Values estimated by a neural network for possibly hypothetical materials.

Al$_4$GaIr$_3$Ba$_2$ (Pm) by ML-r2SCAN => root mean square (RMS) electron velocity on the Fermi surface 4.35 ×10⁵ m/s
MgY$_2$La (R-3m) by ML-r2SCAN => root mean square (RMS) electron velocity on the Fermi surface 2.84 ×10⁵ m/s
Sn$_4$Cu$_4$Nd$_3$ (Immm) by ML-r2SCAN => root mean square (RMS) electron velocity on the Fermi surface 6.16 ×10⁵ m/s
SnTi$_2$Hf$_3$ (Cmmm) by ML-r2SCAN => root mean square (RMS) electron velocity on the Fermi surface 2.20 ×10⁵ m/s
Mn2ScSi (P4/m) by ML-r2SCAN => root mean square (RMS) electron velocity on the Fermi surface 2.08 ×10⁵ m/s
La8CdAl2 (C2/m) by ML-r2SCAN => root mean square (RMS) electron velocity on the Fermi surface 2.55 ×10⁵ m/s
LaYMg28Cu2 (P-1) by ML-r2SCAN => root mean square (RMS) electron velocity on the Fermi surface 5.15 ×10⁵ m/s
Sn$_3$In (I4/mmm) by ML-r2SCAN => root mean square (RMS) electron velocity on the Fermi surface 14.3 ×10⁵ m/s
Ru$_3$ZrSc$_2$Ge$_3$ (Amm2) by ML-r2SCAN => root mean square (RMS) electron velocity on the Fermi surface 4.78 ×10⁵ m/s
Ru$_4$Sr$_3$Ge$_4$ (Immm) by ML-r2SCAN => root mean square (RMS) electron velocity on the Fermi surface 3.36 ×10⁵ m/s
La2RuCu3Ga4 (P-4m2) by ML-r2SCAN => root mean square (RMS) electron velocity on the Fermi surface 4.42 ×10⁵ m/s
Pd$_7$Ni$_8$Co$_8$Fe (Imm2) by ML-r2SCAN => root mean square (RMS) electron velocity on the Fermi surface 4.13 ×10⁵ m/s
SIn$_5$Bi$_2$ (Pbam) by ML-r²SCAN+rVV10 => root mean square (RMS) electron velocity on the Fermi surface 6.78 ×10⁵ m/s
Sr$_6$Y$_7$ (Cm) by ML-r2SCAN => root mean square (RMS) electron velocity on the Fermi surface 1.69 ×10⁵ m/s
Mn$_5$AgPd$_4$ (P4/mmm) by ML-r2SCAN => root mean square (RMS) electron velocity on the Fermi surface 6.03 ×10⁵ m/s
Ru3CuAl4 (Pmmm) by ML-r2SCAN => root mean square (RMS) electron velocity on the Fermi surface 6.82 ×10⁵ m/s
PtMo$_2$ (P2$_1$/m) by ML-r2SCAN => root mean square (RMS) electron velocity on the Fermi surface 3.86 ×10⁵ m/s
ThNi2As2 (I4/mmm) by ML-r2SCAN => root mean square (RMS) electron velocity on the Fermi surface 4.81 ×10⁵ m/s
Nb$_3$Sc$_2$Ge$_4$ (P2$_1$/c) by ML-r2SCAN => root mean square (RMS) electron velocity on the Fermi surface 3.05 ×10⁵ m/s
IrSrSb$_3$ (Pnma) by ML-r2SCAN => root mean square (RMS) electron velocity on the Fermi surface 4.49 ×10⁵ m/s
AuPd$_4$Mo (Pmmm) by ML-r2SCAN => root mean square (RMS) electron velocity on the Fermi surface 5.14 ×10⁵ m/s
NiZn$_3$Sc$_3$ (Fmm2) by ML-r2SCAN => root mean square (RMS) electron velocity on the Fermi surface 3.13 ×10⁵ m/s
Pa2Se3S (P-6m2) by ML-r²SCAN+rVV10 => root mean square (RMS) electron velocity on the Fermi surface 1.13 ×10⁵ m/s
CuCa$_6$S$_2$ (P-62m) by ML-r²SCAN+rVV10 => root mean square (RMS) electron velocity on the Fermi surface 2.94 ×10⁵ m/s